ML estimates for real and hypothetical materials.

ML-r2SCAN+SOC run on Cu3InTiO4 (space group P-43m) finished: conduction-band spin-splitting coefficient α = 0.0293 eV Å
ML-r2SCAN+SOC run on Cd2I3Cl (space group Pmm2) finished: conduction-band spin-splitting coefficient α = 0.1465 eV Å
ML-r2SCAN+SOC run on AgH31C24N10O8 (space group P21/c) finished: conduction-band spin-splitting coefficient α = 0.0000 eV Å
ML-r2SCAN+SOC run on SrCu(CO3)2 (space group I4/m) finished: conduction-band spin-splitting coefficient α = 0.0000 eV Å
ML-r2SCAN+SOC run on C6H8N2O4 (space group P21/c) finished: conduction-band spin-splitting coefficient α = 0.0000 eV Å
ML-r2SCAN+SOC run on MgIn2SnS6 (space group I4/mmm) finished: conduction-band spin-splitting coefficient α = 0.0000 eV Å
ML-r2SCAN+SOC run on Ca7Sn28Se36 (space group P-1) finished: conduction-band spin-splitting coefficient α = 0.0000 eV Å
ML-r2SCAN+SOC run on KCsHg2Br6 (space group R-3) finished: conduction-band spin-splitting coefficient α = 0.0000 eV Å
ML-r2SCAN+SOC run on LaSnO3 (space group P21/c) finished: conduction-band spin-splitting coefficient α = 0.0000 eV Å
ML-r2SCAN+SOC run on CaAgTiNbO6 (space group R3) finished: conduction-band spin-splitting coefficient α = 0.0894 eV Å
ML-r2SCAN+SOC run on N12H32S2Si4 (space group P-1) finished: conduction-band spin-splitting coefficient α = 0.0000 eV Å
ML-r2SCAN+SOC run on C6H14ClNP3Fe (space group P-1) finished: conduction-band spin-splitting coefficient α = 0.0000 eV Å
ML-r2SCAN+SOC run on Fr2Mo2O7 (space group P-1) finished: conduction-band spin-splitting coefficient α = 0.0000 eV Å
ML-r2SCAN+SOC run on Sr6HfZnSnSbP4 (space group P-1) finished: conduction-band spin-splitting coefficient α = 0.0001 eV Å
ML-r2SCAN+SOC run on N10H7F3O3 (space group Cmmm) finished: conduction-band spin-splitting coefficient α = 0.0000 eV Å
ML-r2SCAN+SOC run on Rb4Na9Ag3Se8 (space group I-4) finished: conduction-band spin-splitting coefficient α = 0.0713 eV Å
ML-r2SCAN+SOC run on Si9H7ClO2Se (space group P-1) finished: conduction-band spin-splitting coefficient α = 0.0000 eV Å
ML-r2SCAN+SOC run on O16H32In2N4 (space group P-1) finished: conduction-band spin-splitting coefficient α = 0.0000 eV Å
ML-r2SCAN+SOC run on Cs2BaOsO6 (space group C2/m) finished: conduction-band spin-splitting coefficient α = 0.0000 eV Å
ML-r2SCAN+SOC run on SrMgCd2F8 (space group Cmmm) finished: conduction-band spin-splitting coefficient α = 0.0000 eV Å
ML-r2SCAN+SOC run on Cs2RbGaAs2 (space group Ibam) finished: conduction-band spin-splitting coefficient α = 0.0000 eV Å
ML-r2SCAN+SOC run on Y2Al7BiO18 (space group P1) finished: conduction-band spin-splitting coefficient α = 0.1334 eV Å
ML-r2SCAN+SOC run on N40H24S2 (space group P-1) finished: conduction-band spin-splitting coefficient α = 0.0000 eV Å
ML-r2SCAN+SOC run on Cs2KNa6InB2N6 (space group Cc) finished: conduction-band spin-splitting coefficient α = 0.0553 eV Å